Crystal & Space group & Case & Method & Result \\
\hline
CsTlZrTe3 & P21/c & (100) surface & ML-r2SCAN meta-GGA & ionization energy 3.7 eV \\
Mg₇BaZn₄O₁₂ & No. 156 & (022̄1) facet & ML-r2SCAN meta-GGA & surface energy 1.0 J/m2 \\